Neural-network predictions for real and hypothetical materials.

Na9Pa3Nb2Ag6F30 (P2/c); ML-r²SCAN+U; P-wave velocity VP 3.65 km/s
Au5CaZn2 (I4/mmm); ML-DFT-r2SCAN; P-wave velocity VP 3.15 km/s